Rough figures, taken from calculations and perturbed at random

Crystal	Space group	System	Functional	Remark	Result
hexagonal La2O3	-	Si–Si complex (Si_La–Si_La)	approximate HSE06	-	binding energy E_b (Si_La (q = +1) + Si_La (q = +1) ⇌ (Si_La–Si_La) (q = +2), positive = bound) -0.71 eV
monoclinic ordered Hf0.5Zr0.5O2	Pc	Ta–vacancy complex (Ta_Hf–V_Zr), an ordered alloy	approximate HSE06	Ta_Hf–v_Zr(+1) can rearrange into a lower defect; the host may rearrange around Ta_Hf–v_Zr(+1); Ta_Hf–v_Zr can rearrange into a lower defect; v_Zr(0) can rearrange into a lower defect; the host may rearrange around v_Zr(0); v_Zr can rearrange into a lower defect	binding energy E_b (Ta_Hf (q = +1) + V_Zr (q = 0) ⇌ (Ta_Hf–V_Zr) (q = +1), positive = bound) 0.26 eV
alpha-SnO	P4/nmm	In on Sn's site next to a vacancy of O	approximate HSE06	-	binding energy E_b (In_Sn (q = -1) + V_O (q = 0) ⇌ (In_Sn–V_O) (q = -1), positive = bound) 0.38 eV
α-Al2O3	R-3c	Cl–Cl complex (Cl_O–Cl_O)	approximate HSE06	the host may rearrange around Cl_O(-1)	binding energy E_b (E_F at the CBM, positive = bound) 0.96 eV
wurtzite GaN	P6_3mc	S–S complex (S_N–S_N)	approximate HSE06	-	binding energy E_b (neutral pair from neutral constituents, positive = bound) -0.88 eV
C-type Sc2O3	-	oxygen–scandium divacancy (V_O–V_Sc)	approximate HSE06	-	binding energy E_b (neutral pair from neutral constituents, positive = bound) 6.59 eV
β-Si3N4	-	Ge–Mg complex (Ge_Si–Mg_Si)	approximate HSE06	-	binding energy E_b (Ge_Si (q = 0) + Mg_Si (q = 0) ⇌ (Ge_Si–Mg_Si) (q = 0), positive = bound) 0.46 eV
4H-SiC	P63mc	Cl on C's site next to interstitial F	approximate HSE06	-	binding energy E_b (Cl_C (q = 0) + F_i (q = -1) ⇌ (Cl_C–F_i) (q = -1), positive = bound) 0.58 eV
monoclinic ZrO2	P2_1/c	F–vacancy complex (F_O–V_Zr)	approximate HSE06	the host may rearrange around F_O–v_Zr(0); F_O–v_Zr can rearrange into a lower defect; the host may rearrange around v_Zr(-1); v_Zr can rearrange into a lower defect	binding energy E_b (F_O (q = +1) + V_Zr (q = -1) ⇌ (F_O–V_Zr) (q = 0), positive = bound) 0.71 eV
zinc-blende GaAs	F-43m	N on As's site next to a vacancy of As	approximate HSE06	N_As–v_As can rearrange into a lower defect; v_As can rearrange into a lower defect	binding energy E_b (E_F at the VBM, positive = bound) 0.27 eV
C	Fd-3m	O on C's site next to O on C's site	approximate HSE06	-	binding energy E_b (E_F at the VBM, positive = bound) 4.32 eV
diamond-cubic Ge	-	Ga–Ga complex (Ga_Ge–Ga_Ge)	approximate HSE06	-	binding energy E_b (Ga_Ge (q = -1) + Ga_Ge (q = -1) ⇌ (Ga_Ge–Ga_Ge) (q = -2), positive = bound) -0.75 eV
c-Si	-	In–Si complex (In_Si–Si_i)	approximate HSE06	-	binding energy E_b (In_Si (q = -1) + Si_i (q = +1) ⇌ (In_Si–Si_i) (q = 0), positive = bound) 1.07 eV
monoclinic InGaZnO4	P2/m	Al–Sn complex (Al_Ga–Sn_In), an ordered alloy	approximate HSE06	-	binding energy E_b (Al_Ga (q = 0) + Sn_In (q = +1) ⇌ (Al_Ga–Sn_In) (q = +1), positive = bound) 0.21 eV
zinc-blende Si0.5Ge0.5	-	C–vacancy complex (C_Si–V_Ge), an ordered alloy	approximate HSE06	C_Si–v_Ge(-2) can rearrange into a lower defect; C_Si(0) can rearrange into a lower defect; v_Ge(-3) can rearrange into a lower defect	binding energy E_b (E_F at the CBM, positive = bound) -0.25 eV
zinc-blende GaSb	-	Te–vacancy complex (Te_Sb–V_Ga)	approximate HSE06	-	binding energy E_b (E_F at the VBM, positive = bound) 0.82 eV